scheelite calcium tungstate by ML-r2SCAN → static dielectric constant κ 10.5
Ag2GeF6 (P21/c) by ML-r2SCAN → conduction-band effective mass 0.56 m0
LuIr on amorphous ZrO2 by ML-r2SCAN (remark: a learned potential made the glass) → unrelaxed W$_{sep}$ 3.78 J m⁻²
a-Hf$_{0.58}$Al$_{0.26}$Sc$_{0.16}$O$_{1.53}$N$_{0.17}$ by ML-r2SCAN (remark: a learned potential made the glass) → static dielectric constant ε$_0$ 17.7
a-Ge$_{35}$Se$_{31}$As$_{25}$S$_9$ by an ML model of a learned potential → specific mass 4.40 g/cm^3
Sc$_{17}$S$_{24}$ (001) (I$\bar{4}$) by ML-RPBE → hydrogen adsorption energy calculated with the RPBE functional 0.08 eV
Co2MnGa (Fm-3m) by ML-PBEsol → ρ(300 K) 32.7 μΩ·cm
Ca$_3$Ni$_8$In (R3m) by ML-r2SCAN → estimated E$_{gap}$ 0.00 eV
mercury titanate (HgTiO$_3$) (C2/c), Hg vacancy (V$_\text{Hg}$) diffusion, ion charge: 2, path: the easiest by ML-HSE06 on a learned potential's paths → diffusion barrier 0.94 eV
Na$_2$Se$_2$O$_8$ (100) (P$\bar{1}$), from the bulk band edges by ML-HSE06 → IP 8.67 eV
Ba$_4$YMg$_5$ (P4/mmm) by ML-PBEsol → ρ(300 K) 49 μΩ·cm
Rb$_2$B$_2$O$_5$ (001) (P2$_1$/c), from the bulk band edges by ML-HSE06 → IP 5.67 eV
Hf3SiO8 (I-42m), O vacancy by ML-DD-RSH-CAM (remark: further charges may be stable) → transition level ε(0/-) measured from the VBM 6.42 eV
Y2FeIn3 (Pmm2) by ML-r2SCAN → unscreened plasma frequency 3.13 eV
La (001)/Mg$_2$SiO$_4$ (100) interface by ML-r²SCAN+rVV10 (remark: this method failed a lab check) → work of separation 1.24 J m⁻²
La$_{10}$Zn$_{15}$In$_3$Ga$_{10}$Te$_2$ (Cmcm) by ML-r2SCAN → modulus of rigidity 46.7 GPa